ML-r2SCAN+rVV10 predicts that a Co(0001)/VN(001) stack (remark: this method failed a lab check) has a work of separation of 2.4 J m⁻². ML-r2SCAN+rVV10 predicts that non-crystalline niobium indium oxide (In/(Nb+In) = 0.4) (remark: a learned potential made the glass) has an E_form of -2.5 eV/atom. an ML model of a learned potential gives amorphous Si70Mg25Y5 oxynitride with 37% N a density ρ of 2.9 g/cc. ML-DFT (r2SCAN) predicts that the (11-22) surface of ScFe2 in P6/mmm has a work function φ of 3.6 eV.